Output of a DFT surrogate for materials that may not exist

Task: estimate the ML-r2SCAN+rVV10 result for monolayer phosphorene on Ti3C2Cl2.
Answer: work of adhesion W_adh for rigid separation 0.3 J/m^2

Task: estimate the ML-r2SCAN+rVV10 result for monolayer GeSe on Ir(111).
Answer: work of adhesion W_adh for rigid separation 2.1 J/m^2

Q: What does ML-r2SCAN+rVV10 give for 1L-BiOCl in contact with Cd(0001)?
A: The work of adhesion W_adh for rigid separation is 0.3 J/m^2.

Q: What does ML-r2SCAN+rVV10 give for 1L-InSe in contact with NiAl(110)?
A: The work of adhesion W_adh for rigid separation is 0.4 J/m^2.

Task: estimate the ML-r2SCAN+rVV10 result for 1L-phosphorene in contact with VSe2.
Answer: work of adhesion W_adh for rigid separation 0.3 J/m^2

Q: What does ML-r2SCAN+rVV10 give for 1L-SnSe2 in contact with Tl(0001)?
A: The work of adhesion W_adh for rigid separation is 0.7 J/m^2.

Q: What does ML-r2SCAN+rVV10 give for monolayer Sb2Te3 on Pt3Sn(111)?
A: The work of adhesion W_adh for rigid separation is 1.3 J/m^2.

Task: estimate the ML-r2SCAN+rVV10 result for monolayer ZrS3 on Ru(0001).
Answer: work of adhesion W_adh for rigid separation 3.0 J/m^2

Q: What does ML-r2SCAN+rVV10 give for 1L-HfSe2 in contact with Co(10-10)?
A: The work of adhesion W_adh for rigid separation is 1.1 J/m^2.

Task: estimate the ML-r2SCAN+rVV10 result for 1L-Bi2Se3 in contact with Bi(0001).
Answer: work of adhesion W_adh for rigid separation 0.3 J/m^2

Q: What does ML-r2SCAN+rVV10 give for 1L-GeSe in contact with Cu(111)?
A: The work of adhesion W_adh for rigid separation is 1.2 J/m^2.

Task: estimate the ML-r2SCAN+rVV10 result for 1L-InSe in contact with Pd(111).
Answer: work of adhesion W_adh for rigid separation 1.2 J/m^2

Task: estimate the ML-r2SCAN+rVV10 result for 1L-SnS in contact with Td-MoTe2.
Answer: work of adhesion W_adh for rigid separation 0.3 J/m^2

Task: estimate the ML-r2SCAN+rVV10 result for 1L-WS2 in contact with ZrN(100).
Answer: work of adhesion W_adh for rigid separation 1.1 J/m^2

Task: estimate the ML-r2SCAN+rVV10 result for 1L-BiOI in contact with TaN(100).
Answer: work of adhesion W_adh for rigid separation 0.9 J/m^2

Task: estimate the ML-r2SCAN+rVV10 result for 1L-GaS in contact with Ir(100).
Answer: work of adhesion W_adh for rigid separation 1.4 J/m^2